Learned estimates of DFT results for real and hypothetical materials (not first-principles results).

ML-DD-RSH-CAM gives interstitial H in MoFe2P12 (Pbcn) (remark: further charges may be stable) a (0/1+) charge transition level above the VBM of 0.5 eV.
ML-HSE gives Co on the Sr site (Co_Sr) in tetragonal SrAu2S2 (I4_1/amd) (remark: further charges may be stable) a (0/1+) charge transition level above the VBM of 0.0 eV.
ML-DD-RSH-CAM gives interstitial H in CaCu2S2 (P-3m1) (remark: further charges may be stable) a (0/1+) charge transition level above the VBM of 1.2 eV.
ML-r2SCAN with HSE06 band edges gives N on the O site (N_O) in tetragonal Al4GeO8 (P4_2/nnm) (remark: further charges may be stable) a (0/1+) charge transition level above the VBM of 0.8 eV.
ML-HSE predicts that La on the Sr site (La_Sr) in orthorhombic SrY2S4 (Pnma) (remark: further charges may be stable) has a (0/1+) charge transition level above the VBM of 2.7 eV.
ML-r2SCAN+rVV10 with HSE06 band edges predicts that the H interstitial (H_i) in tetragonal La3ScSe6 (P4_2/mnm) (remark: further charges may be stable) has a (0/1+) charge transition level above the VBM of 1.2 eV.
ML-HSE gives Y on Ga's site in YGaO3 (R-3c) (remark: further charges may be stable) a (0/1+) charge transition level above the VBM of 0.7 eV.
ML-r2SCAN with HSE06 band edges predicts that Fe on Ti's site in SrTiN2 (P4/nmm) (remark: further charges may be stable) has a (0/1+) charge transition level above the VBM of 0.8 eV.
ML-HSE gives F on the O site (F_O) in monoclinic Sr4Mn2O7 (P2_1/c) (remark: further charges may be stable) a (0/1+) charge transition level above the VBM of 2.4 eV.
ML-r2SCAN with HSE06 band edges predicts that a K interstitial (K_i) in hexagonal Cs3KV3Mo2O15 (P-62m) (remark: further charges may be stable) has a (0/1+) charge transition level above the VBM of 1.6 eV.
ML-r2SCAN with HSE06 band edges gives a B vacancy (V_B) in orthorhombic MgBeGeB5 (Cmce) (remark: further charges may be stable) a (0/1+) charge transition level above the VBM of 1.2 eV.
ML-HSE predicts that La on the Ba site (La_Ba) in trigonal BaMg2Bi2 (P-3m1) (remark: further charges may be stable) has a (0/1+) charge transition level above the VBM of 1.1 eV.